compound; symmetry; theory; E_f [eV per atom]
NiTi2Zn3; P-3m1; ML-DFT (r2SCAN); -0.24